These calculated values have been blurred a little, so none is exact

Q: What does approximate HSE06 hybrid DFT give for a pair made of the H interstitial and C at the O position in monoclinic hafnium(IV) oxide?
A: The binding energy for (C$_{\mathrm{O}}$–H$_{\mathrm{i}}$)′′′ from C$_{\mathrm{O}}$′′ + H$_{\mathrm{i}}$′ (positive = bound) is -0.05 eV.

Task: estimate the approximate HSE06 hybrid DFT result for a pair made of the H interstitial and the H interstitial in 4H-carborundum (P6$_3$mc).
Answer: binding energy for (H$_{\mathrm{i}}$–H$_{\mathrm{i}}$)′′ from H$_{\mathrm{i}}$′ + H$_{\mathrm{i}}$′ (positive = bound) -0.46 eV

Q: What does approximate HSE06 hybrid DFT give for Si on Al's site next to Y on Al's site in α-Al2O3 (R-3c)?
A: The binding energy for (Si$_{\mathrm{Al}}$–Y$_{\mathrm{Al}}$)′ from Si$_{\mathrm{Al}}$′ + Y$_{\mathrm{Al}}^{×}$ (positive = bound) is 0.5 eV.